Wherever a method is named below, the value is a machine-learned estimate of what it would give, not a calculation or measurement. Some random noise has been added.

The short answer is that the ML-estimated HSE06 neutral-pair binding energy for a pair of adjacent defects in bulk 2H-WSe2 comprising the Cu_i defect and a single Fe interstitial is about 0.5 eV.
Modelling the 1NN complex of Cl substituting for O with a single P atom replacing O in rutile GeO2 with ML-estimated HSE06, one finds that the pair binding energy (neutral charge states, negative if unbound) is about 2.0 eV.
For a system consisting of TiN(001) on TiB(210) (FeB structure) with 8.9e14 Cl atoms per square centimetre between them (remark: this method has passed no lab check, and failed one on pairs that react), the ML-estimated r2SCAN+rVV10 relaxed work of separation (impurity left on the energetically preferred surface) is 1.0 J/m².
If you need the relaxed work of separation (cost per unit area of detaching the film, with the impurity on the more favourable face) for an interface holding O impurities at 4.5e14 cm⁻² between Nb(110) and LiF(110) (rock salt structure) (remark: not checked against measurements), ML-estimated r2SCAN gives 0.80 J/m2.
Using ML-estimated HSE06, we find that the total cluster binding energy for the Sn2As2V cluster in silicon (remark: all defects neutral) is about 5.03 eV.
For the Cr(110)/SiO2(111) (α-cristobalite structure) junction incorporating 1.9 Si atoms per square nanometre (remark: this method failed a lab check: a work of adhesion's change between two substrates), the ML-estimated r2SCAN+rVV10 relaxed work of separation (cost per unit area of detaching the film, with the impurity on the more favourable face) is 1.10 J/m².
Note on Si occupying one O site and H substituting for O on neighbouring sites in litharge-type SnO (remark: all defects neutral): pair binding energy with ML-estimated HSE06 is about 0.8 eV.
With ML-estimated HSE06, the binding energy (cost of moving the two defects far apart, all species neutral) for a complex of the S monovacancy and an extra Co atom on the monolayer at nearest-neighbour separation in monolayer MoS2 is 2.2 eV.
[ML-estimated HSE06] The defect binding energy (pair and separate parts all uncharged, positive means bound) for a defect pair in SnO2 with an interstitial C atom next to substitutional Ru on the Sn site is 2.31 eV.
The ML-estimated HSE06 prediction for the pair dissociation energy (energy needed to split the neutral pair into isolated neutral defects) of silicon containing a single Pt interstitial and Na substituting for Si as nearest neighbours is about 3.0 eV.
The predicted interfacial work of separation (both surfaces relaxed, impurity retained by the one that binds it more strongly) for the Ta(110)/YOF(0001) (rhombohedral oxyfluoride structure) boundary decorated with an amount of Ti equivalent to 0.62 ML (remark: this method failed a lab check: a work of adhesion's change between two substrates), using ML-estimated r2SCAN+rVV10, is about 1.3 J/m².
